Predictions of a model fitted to DFT for known or invented materials (not simulated directly).

Sr2Au9Bi intermetallic [#191]
functional: ML-r2SCAN
bulk modulus B0: 89 GPa

Mg2NiIn intermetallic [#194]
functional: ML-r2SCAN
bulk modulus B0: 69 GPa

GaSF [#186]
functional: ML-r2SCAN
bulk modulus B0: 33 GPa

LaLu3S6 [P21/m]
functional: ML-r2SCAN+rVV10
bulk modulus B0: 82 GPa

cesium barium molybdenum oxide Cs2BaMo2O8 [#166]
functional: ML-r2SCAN+rVV10
bulk modulus B0: 39 GPa

HfSiO [#63]
functional: ML-r2SCAN
bulk modulus B0: 165 GPa

Sc2Ti5O13 [Cmcm]
functional: ML-r2SCAN
bulk modulus B0: 189 GPa

BaPt5Co2 intermetallic [#71]
functional: ML-r2SCAN
bulk modulus B0: 142 GPa

Ba2Sb2S5 [#29]
functional: ML-r2SCAN+rVV10
bulk modulus B0: 33 GPa

Na2Sr4Pd7 intermetallic [#44]
functional: ML-r2SCAN
bulk modulus B0: 54 GPa

Li2Ga4Ag5W9 intermetallic [#14]
functional: ML-r2SCAN
bulk modulus B0: 140 GPa

SrGdMnRhO6 [P1]
functional: ML-r2SCAN+U
bulk modulus B0: 182 GPa